According to ML-r2SCAN meta-GGA, LiTiO(PO4) (P-1) has a valence-band hole effective mass of 4.3 m₀.
According to ML-HSE06 hybrid DFT, Ra2SrMnO6 (Pmmm) has an estimated energy gap of 0.12 eV.
At the ML-r2SCAN meta-GGA level, a (0001)-oriented Ni$_{2}$FeTaO$_{6}$ surface (R3) shows an IP of 5.13 eV.
According to ML-r2SCAN meta-GGA, Ti$_{7}$SnO$_{16}$ (P1) has a high-frequency dielectric constant ε$_{∞}$ (r2SCAN) of 6.21.
According to ML-r2SCAN meta-GGA, Li$_{2}$VN$_{2}$ (P4$_{2}$/nmc) has an E$_{f}$ of -0.96 eV atom⁻¹.
At the ML-HSE06 with spin–orbit coupling level, the In$_{0.25}$Al$_{0.75}$As$_{0.4375}$Sb$_{0.5625}$–HgZnTe (Hg content 50%) heterointerface grown on In$_{0.25}$Ga$_{0.75}$Sb(001) (remark: this method failed a lab check) shows a valence band offset ΔE$_{v}$ (positive if lower in Hg$_{0.5}$Zn$_{0.5}$Te) of -0.04 eV.
At the ML-r2SCAN meta-GGA level, CaAl2O4 (Ama2) shows an estimated energy gap of 4.95 eV.
According to ML-r2SCAN+rVV10, Y$_{3}$O$_{3}$BrF$_{2}$ (P-3m1) has an E$_{f}$ of -3.88 eV atom⁻¹.
At the ML-HSE06 hybrid DFT level, Be$_{2}$NOF$_{5}$ (P2$_{1}$2$_{1}$2$_{1}$) shows an estimated energy gap of 5.24 eV.
At the ML-r2SCAN+rVV10 with HSE06 band edges level, orthorhombic MoO$_{3}$(100) contacted by orthorhombic Ru$_{5}$Si$_{3}$(110) (remark: this method failed a lab check) shows an n-type Schottky barrier height of 0.23 eV.
At the ML-r2SCAN+rVV10 level, BL InBr$_{3}$ (remark: this method failed a lab check) shows a work of separation of 0.176 J/m2.
At the ML-HSE06 hybrid DFT level, TaNb$_{2}$Se$_{6}$ (C2/m) shows an estimated energy gap of 0.00 eV.